Machine-learning estimates for possibly hypothetical materials (not first-principles results).

LaVO4 (space group C2/c), V on La's site / ML-r2SCAN with HSE06 band edges (remark: further charges may be stable) / transition level above valence band (+1/0) 2.52 eV
Si2BP (space group I-42d), carriers: holes / ML-HSE06 with spin-orbit coupling where it matters, averaged at 300 K, over all directions / mean hole mass in HSE06 0.37 mₑ
amorphous germanium-sulfur (28 at.% Ge and 72 at.% S) / ML-r2SCAN+rVV10 (remark: a learned potential made the glass) / formation energy -0.22 eV/atom
Cu3Au(111) bonded to SiC(11−20) (4H type) / ML-r2SCAN+rVV10 with HSE06 band edges / electron barrier 1.62 eV
Mg2TeSe (space group Cm), F on Te's site / ML-HSE06 hybrid DFT (remark: further charges may be stable) / transition level above valence band (+1/0) 2.43 eV
La3AgGeS7 (space group Pmm2) / ML-r2SCAN meta-GGA / energy of formation -1.74 eV/atom
crystalline Ti3Hf on amorphous Al2O3 with 7 O/nm² between them / ML-r2SCAN meta-GGA (remark: a learned potential made the glass; this method failed a lab check) / effective work function 3.47 eV
CrSeI (space group P-3m1) / ML-r2SCAN+rVV10 / hole mass 1.18 m_e
gadolinium titanium tantalate (space group P312), v_O center / ML-HSE06 hybrid DFT (remark: further charges may be stable) / transition level above valence band (0/-1) 4.39 eV
TbPr3VBi3O13 (space group P42_12) / ML-r2SCAN meta-GGA (remark: without LO-TO splitting) / top optical phonon 811 cm-1
I41md NbP(103) on P42/n Ag4SiO4(101) / ML-r2SCAN+rVV10 with HSE06 band edges (remark: this method failed a lab check) / electron barrier 0.42 eV
Im-3m Ra(100) on Pmn21 Cu3PSe4(110) / ML-r2SCAN+rVV10 with HSE06 band edges (remark: this method failed a lab check) / electron barrier 0.39 eV
Ti2Ga3 on 4H-SiC(000-1) / ML-r2SCAN meta-GGA / interface energy 1.64 J/m²
Cs2TaSI5 (space group I4mm) / ML-r2SCAN+rVV10 / energy of formation -1.21 eV/atom
amorphous In-B-Si-O (cation ratio In:B:Si = 53:24:23) / ML-r2SCAN meta-GGA (remark: a learned potential made the glass) / static dielectric constant 10.1
Ti0.9Zr0.1O2 in contact with InAs / ML-r2SCAN with hybrid band edges (remark: a learned potential made the glass; this method failed a lab check) / electron barrier 1.98 eV
P-6m2 NbN(10-11) on P63/mmc YCuO2(11-20) / ML-r2SCAN+rVV10 with HSE06 band edges (remark: this method failed a lab check) / electron barrier 1.26 eV
amorphous germanium-antimony-selenium-sulfur (30 at.% Ge, 16 at.% Sb, 9 at.% Se and 45 at.% S) / an ML model of a learned potential / density 3.84 g/cm³
amorphous As94La6 oxynitride with 20% N / an ML model of a learned potential / density 4.11 g/cm³
indium tin antimonide (InSn2Sb) (space group Pmmn), (011) surface / ML-RPBE / adsorption energy of H by RPBE 0.25 eV
La3Mg on amorphous ZrO2 / ML-r2SCAN meta-GGA (remark: a learned potential made the glass; this method failed a lab check) / effective work function 3.57 eV
SrCO3·H2O (space group Cmcm) / ML-r2SCAN+rVV10 / hole mass 3.9 m_e
antimony (space group Fm-3m), Cu as a dilute alloying solute / ML-r2SCAN meta-GGA / heat of solution from its element 0.56 eV
two-layer Sb2S3 / ML-r2SCAN+rVV10 (remark: this method failed a lab check) / work of separation 0.291 J/m²
BCrO3 (space group Pnma) / ML-PBE0 / electronic permittivity 3.95
Hg2MnTe3 (space group Imm2), (130) surface / ML-r2SCAN meta-GGA / surface energy 0.20 J/m2
Ti2Si2O7 (space group C2/m) / ML-r2SCAN, quasi-harmonic to first order / mean linear thermal expansion at 300 K by r2SCAN 3.5 10⁻⁶/K
LiBaAgGeS4 (space group I-4), Sr_Ge center, in the growth that favours it most / ML-r2SCAN with HSE06 band edges (remark: further charges may be stable) / formation energy with Fermi level in mid gap 2.42 eV
Sn16Te31S (space group Fmm2), (110) surface / ML-r2SCAN meta-GGA / surface energy 0.16 J/m2
strontium nickel silicide (SrNiSi) (space group P2_13) / ML-r2SCAN meta-GGA / mean linear thermal expansion at 300 K 9.8 ppm/K
Sr2PtS3 (space group P-3m1), neutral S vacancy, S-rich / ML-HSE06+D3 / defect formation energy 2.53 eV
amorphous Hf-Ge-Ta-O (cation ratio Hf:Ge:Ta = 48:30:22) / ML-r2SCAN+rVV10 (remark: a learned potential made the glass) / formation energy -2.95 eV/atom